Machine-learning estimates, not calculations

crystal  space group  system  method  remark  result
diamond-cubic Ge  Fd-3m  interstitial Na next to interstitial Ni  ML-predicted DFT-HSE06  -  binding energy (positive if they attract) (Fermi level at the conduction band's bottom) 0.09 eV
fluorite ceric oxide  -  pair made of a Sc dopant on a Ce site and a Mg dopant on a Ce site (ScCe–MgCe)  ML-estimated DFT-HSE06  -  binding energy (positive if they attract) (Mg_Ce(0) + Sc_Ce(-1) → Mg_Ce–Sc_Ce(-1)) 0.73 eV
diamond (carbon)  -  pair made of Bi on a lattice site and As on a lattice site (BiC–AsC)  surrogate DFT-HSE06  -  binding energy (positive if they attract) (As_C(+1) + Bi_C(-1) → As_C–Bi_C(0)) 0.55 eV
polar orthorhombic hafnium(IV) oxide  -  In interstitial migration, charge state +3  ML-DFT-HSE06  -  migration barrier 2.23 eV
zinc-blende GaSb  F-43m  vacancy of Sb next to interstitial Cu  ML-predicted DFT-HSE06  -  binding energy (positive if they attract) (v_Sb(-1) + Cu_i(+1) → v_Sb–Cu_i(0)) 1.06 eV
antiferrodistortive strontium titanium trioxide  -  pair made of an Y dopant on a Ti site and a Ba dopant on a Sr site (YTi–BaSr)  estimated DFT-HSE06  -  binding energy (positive if they attract) (Fermi level at the host's own trapped hole's level) -0.21 eV
zincblende gallium monoarsenide  -  pair made of a Nb dopant on a Ga site and a Be dopant on a Ga site (NbGa–BeGa)  estimated DFT-HSE06  -  binding energy (positive if they attract) (Fermi level at mid-gap) 0.3 eV
β-trisilicon tetranitride  P6₃/m  pair made of an Y dopant on a Si site and a S dopant on a N site (YSi–SN)  estimated DFT-HSE06  shallow levels aren't counted  transition level above valence band (+1/0) 0.58 eV